These calculated values have been blurred a little, so none is exact.

Checked the approximate r2SCAN+rVV10 work of separation for Ta2C(0001) with a Nb(110) overlayer and got 5.36 J/m².
Checked the approximate DFT-r2SCAN energy change on moving the impurity from bulk germanium to the interface for In in place of Ge or Si at the interface of Ge on Si(110) (1.59×10¹⁴ per cm²) and got about 0.03 eV.
Method: approximate DFT-r2SCAN; property: upper bound on the 3D migration barrier; structure: migration of the Cr interstitial in tetragonal tin monoxide (q = 0, unpaired electrons: 2) (remark: At the lowest form or the saddle a carrier is only weakly bound, and spreads over much of the supercell; If the spin changes on the way, to 4 unpaired electrons, the barrier in r2SCAN in the smaller cell could be as low as 1.52 eV); value: about 2.6 eV.
Method: approximate DFT-HSE06; property: metastable (+1/0) level's depth below the conduction band minimum; structure: O on the N site neighboring Si on the Al site in wurtzite aluminum nitride (P63mc); value: about 1.5 eV.
Approximate DFT-HSE06 predicts the energy change on moving the impurity from bulk silicon to the interface for P in place of Ge or Si at the interface of Ge on Si(001) (1.69×10¹⁴ per cm²) to be about 0.05 eV.
Estimated valence-band offset (MoSSe minus HfS2) for monolayer HfS2 stacked on monolayer MoSSe (remark: this method failed a lab check: barrier for holes) (approximate r2SCAN+rVV10 with HSE06 band edges): 0.9 eV.
Checked the approximate DFT-r2SCAN metastable (+1/0) level relative to the valence band maximum for H in an interstitial position in wurtzite aluminum nitride and got about 3.72 eV.
The approximate HSE06+SOC functional places the electron barrier height shift for silicon contacted by amorphous Ti0.50Si0.50 (sample 14) with Se in place of Si at site 1 of plane 3 (4 neighboring Si atoms) (remark: the film changed) at -0.03 eV.
Based on approximate r2SCAN (VASP, relaxed), the electron barrier height shift for In substituting for Ge in the amorphous Ti0.50(Si,Ge)0.50 contact film on Si0.5Ge0.5 (site 11 with 4 Ti, 2 Ge and 1 Si neighbors, wide sample 4) is estimated at about -0.1 eV.
In the case of tetragonal ZnCN2(110)/orthorhombic LaYO3(100), the conduction-band offset (ZnCN2 minus LaYO3) from approximate r2SCAN+rVV10 with HSE06 band edges is about -0.95 eV.
